Approximate values from a learned model for possibly hypothetical materials (not first-principles results)

ML-r2SCAN predicts that Ta3V on amorphous Al2O3 (remark: a learned potential made the glass) has a unrelaxed work of separation of 3.13 J/m².
ML-r2SCAN predicts that the ZrO2–largely disordered Zr3Zn interface (remark: a learned potential made the glass) has a unrelaxed work of separation of 4.16 J/m².
ML-r2SCAN gives the HfO2–crystalline Hf3AlC4 interface, with 4.5 interfacial O atoms per nm² (remark: a learned potential made the glass) a unrelaxed work of separation of 3.66 J/m².
ML-r2SCAN gives the HfSiO4–crystalline MoZrN2 interface (remark: a learned potential made the glass) a unrelaxed work of separation of 1.61 J/m².
ML-r2SCAN predicts that the SiO2–Ga3Pt interface (remark: a learned potential made the glass) has a unrelaxed work of separation of 0.14 J/m².
ML-r2SCAN predicts that the SiO2–Ta3Be interface (remark: a learned potential made the glass) has a unrelaxed work of separation of 2.50 J/m².
ML-r2SCAN gives the Al2O3–MgHf interface (remark: a learned potential made the glass) a unrelaxed work of separation of 1.93 J/m².
ML-r2SCAN gives crystalline Ru3Ta on amorphous Al2O3 with 2 O/nm² between them (remark: a learned potential made the glass) a unrelaxed work of separation of 2.20 J/m².